Surrogate-model predictions for possibly hypothetical materials (not simulated directly):

We ran ML-DFT (r2SCAN) on amorphous As62La28Sr10 oxide (remark: a learned potential made the glass) and found that its predicted gap with tail states is 3.7 eV.
We ran ML-hybrid DFT (HSE06) on amorphous Sb22Si28Se50 (remark: a learned potential made the glass) and found that its predicted gap without tail states is 2.0 eV.
We ran ML-hybrid DFT (HSE06) on amorphous As41Ga8Se42Te9 (remark: a learned potential made the glass) and found that its predicted gap without tail states is 1.9 eV.
When amorphous Al2O3–SiO2–La2O3 (61.5 mol% Al2O3, 29.1 mol% SiO2, 9.4 mol% La2O3) is calculated with ML-DFT (r2SCAN) (remark: a learned potential made the glass), the predicted gap with tail states is 4.2 eV.
When amorphous Ge51Si17Sb5Te15S12 (at.%) is calculated with ML-r2SCAN+D3 (remark: a learned potential made the glass), the predicted gap without tail states is 1.2 eV.
We ran ML-r2SCAN+D3 on amorphous Si48Te52 (at.%) (remark: a learned potential made the glass) and found that its predicted gap without tail states is 1.3 eV.
When amorphous Ga18As19Se63 (at.%) is calculated with ML-r2SCAN+D3 (remark: a learned potential made the glass), the predicted gap without tail states is 1.6 eV.
When amorphous Ge36Sb9S55 (at.%) is calculated with ML-r2SCAN+D3 (remark: a learned potential made the glass), the predicted gap without tail states is 1.8 eV.
We ran ML-hybrid DFT (HSE06) on a-Al0.6Si0.4O1.551N0.099 (remark: a learned potential made the glass) and found that its predicted gap with tail states is 4.9 eV.
We ran ML-hybrid DFT (HSE06) on amorphous As21Se42S37 (at.%) (remark: a learned potential made the glass) and found that its predicted gap without tail states is 2.4 eV.
When amorphous Ge15Si11Se55S19 (at.%) is calculated with ML-hybrid DFT (HSE06) (remark: a learned potential made the glass), the predicted gap without tail states is 2.6 eV.
We ran ML-DFT (r2SCAN) on amorphous Al2O3–Ta2O5–SiO2 (45.3 mol% Al2O3, 25.6 mol% Ta2O5, 29.1 mol% SiO2) (remark: a learned potential made the glass) and found that its predicted gap with tail states is 3.8 eV.
We ran ML-r2SCAN+D3 on amorphous Ge30Si17Sb29Te24 (at.%) (remark: a learned potential made the glass) and found that its predicted gap without tail states is 1.1 eV.
We ran ML-hybrid DFT (HSE06) on amorphous Sb55La38Y7 oxynitride with 40% N (remark: a learned potential made the glass) and found that its predicted gap with tail states is 3.0 eV.
When amorphous Y2O3–Sc2O3–Al2O3 (44 mol% Y2O3, 30 mol% Sc2O3, 26 mol% Al2O3) is calculated with ML-DFT (r2SCAN) (remark: a learned potential made the glass), the predicted gap with tail states is 4.1 eV.
We ran ML-r2SCAN+D3 on amorphous Ga18Ge5Te77 (at.%) (remark: a learned potential made the glass) and found that its predicted gap without tail states is 0.9 eV.
We ran ML-hybrid DFT (HSE06) on amorphous Ga12Ge11As31Se11S35 (at.%) (remark: a learned potential made the glass) and found that its predicted gap without tail states is 2.2 eV.
When amorphous Si0.86Sc0.14O1.11N0.55 is calculated with ML-hybrid DFT (HSE06) (remark: a learned potential made the glass), the predicted gap with tail states is 4.3 eV.
We ran ML-r2SCAN+D3 on amorphous As85Te15 (at.%) (remark: a learned potential made the glass) and found that its predicted gap without tail states is 1.2 eV.
We ran ML-hybrid DFT (HSE06) on amorphous SiO2–TiO2 (68 mol% SiO2, 32 mol% TiO2) (remark: a learned potential made the glass) and found that its predicted gap with tail states is 4.8 eV.
When amorphous Ge0.8Ti0.12Y0.08O1.17N0.53 is calculated with ML-DFT (r2SCAN) (remark: a learned potential made the glass), the predicted gap with tail states is 2.4 eV.
When amorphous SiO2–SrO–TiO2–Ta2O5 (66.7 mol% SiO2, 23.6 mol% SrO, 7.2 mol% TiO2, 2.6 mol% Ta2O5) is calculated with ML-DFT (r2SCAN) (remark: a learned potential made the glass), the predicted gap with tail states is 3.5 eV.
When amorphous Al0.71Si0.26Ti0.03O0.87N0.51 is calculated with ML-hybrid DFT (HSE06) (remark: a learned potential made the glass), the predicted gap with tail states is 3.6 eV.
We ran ML-r2SCAN+D3 on amorphous As29Ga11Ge6Te46S8 (remark: a learned potential made the glass) and found that its predicted gap without tail states is 1.1 eV.
When amorphous Ga17As17Se20S46 (at.%) is calculated with ML-hybrid DFT (HSE06) (remark: a learned potential made the glass), the predicted gap without tail states is 2.2 eV.
When amorphous SiO2–Y2O3 (87.6 mol% SiO2, 12.4 mol% Y2O3) is calculated with ML-DFT (r2SCAN) (remark: a learned potential made the glass), the predicted gap with tail states is 4.8 eV.
When amorphous Ga45As53Se2 (at.%) is calculated with ML-r2SCAN+D3 (remark: a learned potential made the glass), the predicted gap without tail states is 1.7 eV.
We ran ML-hybrid DFT (HSE06) on amorphous SiO2–SrO–Sc2O3 (55.3 mol% SiO2, 38.3 mol% SrO, 6.4 mol% Sc2O3) (remark: a learned potential made the glass) and found that its predicted gap with tail states is 5.5 eV.
When amorphous Si0.62Ta0.29Al0.09O1.86N0.16 is calculated with ML-hybrid DFT (HSE06) (remark: a learned potential made the glass), the predicted gap with tail states is 4.2 eV.
We ran ML-hybrid DFT (HSE06) on amorphous Si0.43Sr0.33Ta0.24O0.95N0.56 (remark: a learned potential made the glass) and found that its predicted gap with tail states is 3.7 eV.
When amorphous Ge16Si9As30Te12Se33 (at.%) is calculated with ML-r2SCAN+D3 (remark: a learned potential made the glass), the predicted gap without tail states is 1.4 eV.
When amorphous Si6As36Sb12Te46 (at.%) is calculated with ML-hybrid DFT (HSE06) (remark: a learned potential made the glass), the predicted gap without tail states is 1.4 eV.